Estimates, from a fitted model

For each compound: ML-estimated Debye characteristic temperature [K]; ML-estimated highest phonon frequency [cm-1]; ML-estimated hardness [gigapascals]
CoPd<sub>2</sub>Zr is 344 217 4.72
Fe<sub>2.45</sub>GeV<sub>0.55</sub> [Fm-3m] is 431 316 7.2
Nd<sub>0.85</sub>Fe<sub>3</sub>NbSb<sub>12</sub> is 300 253 4.49
Cr<sub>3</sub>Au<sub>2</sub>Br<sub>3</sub>O<sub>6</sub> is 235 786 4.39
Pd<sub>3</sub>AlC<sub>2</sub> is 289 817 5.2
CaSi3 is 511 423 6.1
BaHgN<sub>3</sub> is 211 1281 2.42
CeTiRu is 203 272 4.09
CaCu2As1.9Sb0.1 is 262 225 2.54
YRu<sub>2</sub> is 263 269 5.3
Hf<sub>2</sub>FeH<sub>6</sub> [Fm-3m] is 416 1512 7.1
Ba<sub>0.92</sub>Ni<sub>4</sub>Sb<sub>7.85</sub>Sn<sub>4.15</sub> is 263 209 5.01
Ca<sub>0.9</sub>Sr<sub>0.1</sub>Pd<sub>3</sub>P [Pnma] is 239 345 4.62
Ba<sub>5</sub>Ca<sub>2</sub>GeAs<sub>6</sub> is 220 257 2.94
Lu<sub>2</sub>Cu<sub>12</sub>N<sub>7</sub> is 314 627 4.38
CoFeVIn is 358 261 5.2
EuRh<sub>3</sub>O<sub>2</sub> [P6/mmm] is 326 467 7.0
Ca3Al13Rh4 is 460 401 7.0
CaZr<sub>4</sub>Al is 298 299 4.63
Fe<sub>2</sub>CMo<sub>3</sub> is 462 545 12.6
GdVGe<sub>3</sub> is 338 291 5.3
Ba2Sb2C2O is 192 1487 3.07
La(SrP)2 is 261 247 3.27
Cd<sub>2</sub>Os<sub>2</sub>S<sub>6.8</sub>Se<sub>0.2</sub> is 245 415 3.71
BaLi<sub>2</sub>Cd<sub>2</sub>Si<sub>2</sub> is 278 381 3.16
YAl4Co is 505 385 6.9
AsAg<sub>2</sub>La<sub>2</sub>O<sub>8</sub> is 339 763 5.7
Zr<sub>2</sub>Cu<sub>0.9</sub>Te<sub>0.1</sub> is 276 226 4.41
TlW<sub>2</sub>C is 266 691 5.5
CAsSe is 149 1307 1.70
RhGe<sub>2</sub>Se<sub>3</sub> is 233 290 3.58
BaGe<sub>9</sub>Rh<sub>2</sub> is 293 274 5.4